None of the values below was calculated or measured; each is a machine-learned estimate of what the named method would yield. Some random noise has been added.

The predicted separation energy per unit area (after relaxation, impurity kept on the side that minimizes the energy) for the Pd(111)-on-Ta₂C(01-12) interface carrying P at an areal density of 5.5 nm^-2 (remark: not checked against measurements), using surrogate r2SCAN, is 3.2 J/m2.
Based on surrogate r2SCAN, the work of separation (relaxed, with the impurity staying on whichever surface gives the lower energy) for an overlayer of Sn(100) on MoB(110) with Zr impurities at 6.3e14 cm⁻² at the buried interface (remark: not checked against measurements) is estimated at 2.12 J/m2.
Question: For Sb(0001) on W₂B(101) with 10.9 atoms of N per square nanometre where the two meet (remark: not checked against measurements), what is the relaxed separation work (lower of the values for leaving the impurity on the film or on the substrate) in surrogate r2SCAN? Answer: 0.05 J/m2.
Going by surrogate r²SCAN+rVV10, the work of separation (relaxed separated slabs minus the joined interface, per unit area, with the impurity on its preferred side) for the Mo(110)/LaOCl(001) interface after the addition of Cl at a dose of 7.1e14 cm^-2 (remark: this method failed a lab check: a work of adhesion's change between two substrates) should be 0.63 J/m2.
System: the Cu(111)/B-terminated Mo₂B(001) stack with S at 4.9 atoms per nm² between the layers (remark: this method has passed no lab check, and failed one on pairs that react); functional: surrogate r²SCAN+rVV10; relaxed separation work (lower of the values for leaving the impurity on the film or on the substrate): 1.39 J/m2.
Note on the interface between In(101) and Al-terminated Ti₂AlN(0001) containing 2.9 B atoms per square nanometre (remark: this method has passed no lab check, and failed one on pairs that react): relaxed interfacial work of separation with surrogate r²SCAN+rVV10 is 1.18 J/m2.
As for the Tl(0001)/TaC(001) junction incorporating S at a dose of 5.0e14 cm^-2 (remark: not checked against measurements), the impurity-modified work of separation with surrogate r2SCAN comes out at about 0.4 J/m2.
Result for an interface holding 9.2 atoms of C per square nanometre between W(110) and YF₃(001) (remark: not checked against measurements), surrogate r2SCAN level, film-substrate work of separation (including relaxation, with the impurity remaining on the surface where it is more stable): 0.8 J/m2.
The work of separation obtained with surrogate r2SCAN for an interface holding 1.4e15 atoms/cm² of Zr between Fe(110) and BaO-terminated BaSnO₃(001) (remark: not checked against measurements) is 1.65 J/m2.
Q: What is the surrogate r2SCAN film-substrate work of separation (including relaxation, with the impurity remaining on the surface where it is more stable) for an interface holding Cl at a dose of 1.2e15 cm^-2 between Co(0001) and baddeleyite-type ZrO₂(001) (remark: not checked against measurements)? A: 0.28 J/m2.
